{"compound": "ErMoO4Cl", "space_group": "C2/m", "method": "ML-r2SCAN meta-GGA", "vibrational free energy at 298 K [meV/atom]": 24}